According to ML-r2SCAN+rVV10 with HSE06 band edges, the WSi2(110)/1L Sb2Te3 contact (remark: this method failed a lab check) has a φ_Bn of -0.22 eV.